Estimates from a network trained on simulations for real and hypothetical materials.

Calculations on amorphous Al–As–Se–S (27 at.% Al, 13 at.% As, 53 at.% Se and 7 at.% S) with ML-r²SCAN+D3 (remark: a learned potential made the glass) yield a formation energy per atom (ΔE_f) of -0.6 eV atom⁻¹.
With ML-r2SCAN meta-GGA, we obtain for amorphous S85Y15 oxide (remark: a learned potential made the glass) a formation energy per atom (ΔE_f) of -2.3 eV atom⁻¹.
With ML-r2SCAN meta-GGA, we obtain for amorphous Al-Si-Sc-O-N (cation ratio Al:Si:Sc = 36:35:29, N/(N+O) = 0.25) (remark: a learned potential made the glass) a formation energy per atom (ΔE_f) of -2.7 eV atom⁻¹.
Calculations on amorphous Si-Y-Al-O-N (cation ratio Si:Y:Al = 64:22:14, N/(N+O) = 0.36) with ML-r2SCAN meta-GGA (remark: a learned potential made the glass) yield a formation energy per atom (ΔE_f) of -2.4 eV atom⁻¹.